Machine-learning estimates, not calculations

compound & functional & remark & result \\
\hline
Nb$_{3}$B$_{4}$(001) (Immm)/TcP$_{3}$(100) (Pnma) junction & ML-r²SCAN+rVV10 & this method failed a lab check: work of separation & work of separation (WoS) 3.56 J m-2 \\
C2/m Ni3Sn4(100) on Pbam Y4C5(010) & ML-r²SCAN+rVV10 & - & work of separation (WoS) 2.66 J m-2 \\
P4/nmm PbBrF(001) on P42/mnm SnO2(100) & ML-r²SCAN+rVV10 & - & work of separation (WoS) 0.27 J m-2 \\
Y$_{2}$BiO$_{2}$(101) (I4/mmm)/Pd$_{3}$Te$_{2}$(110) (Cmcm) junction & ML-r²SCAN+rVV10 & - & work of separation (WoS) 1.55 J m-2 \\
P6/mmm ZrB2(11-20) on Cmcm LaRh(010) & ML-r²SCAN+rVV10 & - & work of separation (WoS) 2.67 J m-2 \\
P63/mmc Be(0001) on Fd-3m ZnGa2O4(111) & ML-r²SCAN+rVV10 & this method failed a lab check: work of separation & work of separation (WoS) 2.53 J m-2 \\
Pnma Nd2S3(101) on F-43m GaAs(110) & ML-r²SCAN+rVV10 & - & work of separation (WoS) 0.54 J m-2 \\
P63/mmc Ti(0001) on I4/mmm VNi3(112) & ML-r²SCAN+rVV10 & - & work of separation (WoS) 5.18 J m-2 \\
ZrH$_{2}$(101) (I4/mmm)/AgGaS$_{2}$(103) (I-42d) junction & ML-r²SCAN+rVV10 & this method failed a lab check: work of separation & work of separation (WoS) 1.38 J m-2 \\
NbGe$_{2}$(10-10) (P6$_{2}$22)/LaZn$_{5}$(10-10) (P6/mmm) junction & ML-r²SCAN+rVV10 & - & work of separation (WoS) 2.95 J m-2 \\
MgAu(111) (Pm-3m)/NbB(010) (Cmcm) junction & ML-r²SCAN+rVV10 & - & work of separation (WoS) 3 J m-2 \\
LaGa$_{2}$(10-12) (P6/mmm)/MoO$_{2}$(100) (P2$_{1}$/c) junction & ML-r²SCAN+rVV10 & - & work of separation (WoS) 1.94 J m-2 \\
SrTl(110) (Pm-3m)/AlInP$_{2}$(100) (P-4m2) [zincblende (110)] junction & ML-r²SCAN+rVV10 & this method failed a lab check: work of separation & work of separation (WoS) 1.55 J m-2 \\
LaBi(100) (Fm-3m)/PmPo(100) (Fm-3m) junction & ML-r²SCAN+rVV10 & - & work of separation (WoS) 1.41 J m-2 \\
SrPd$_{2}$(111) (Fd-3m)/Pd$_{3}$Sn(111) (Pm-3m) junction & ML-r²SCAN+rVV10 & - & work of separation (WoS) 2.26 J m-2 \\
SrPd$_{2}$(100) (Fd-3m)/Zr$_{3}$O(10-11) (R-3c) junction & ML-r²SCAN+rVV10 & - & work of separation (WoS) 2.89 J m-2 \\
B-type pentoxide-type Ta$_{2}$O$_{5}$(111) covered by Pb(111) & ML-r²SCAN+rVV10 & this method failed a lab check: a work of adhesion's change between two substrates & interfacial cleavage energy 0.41 J m-2 \\
I-42d AgAlS2(101) on I4/mmm Ba4Sb2O(001) & ML-r²SCAN+rVV10 & - & work of separation (WoS) 1.07 J m-2 \\
PtGe$_{2}$(010) (Pnnm)/Yb(110) (Fm-3m) junction & ML-r²SCAN+rVV10 & - & work of separation (WoS) 2.34 J m-2 \\
P4/nmm TaMoN(001) on P63/mmc PdTe(10-11) & ML-r²SCAN+rVV10 & - & work of separation (WoS) 1.65 J m-2 \\
Ti-terminated tetragonal perovskite-type PbTiO$_{3}$(100) covered by In(101) & ML-r²SCAN+rVV10 & this method failed a lab check: a work of adhesion's change between two substrates & interfacial cleavage energy 0.65 J m-2 \\
TiSi$_{2}$(021) (Cmcm)/Nb$_{3}$B$_{4}$(001) (Immm) junction & ML-r²SCAN+rVV10 & - & work of separation (WoS) 3.93 J m-2 \\
Pt(111) (Fm-3m)/TiSe$_{2}$(0001) (P-3m1) junction & ML-r²SCAN+rVV10 & - & work of separation (WoS) 1.15 J m-2 \\
ScSb(100) (Fm-3m)/Bi$_{2}$OS$_{2}$(001) (P4/nmm) junction & ML-r²SCAN+rVV10 & this method failed a lab check: work of separation & work of separation (WoS) 0.88 J m-2 \\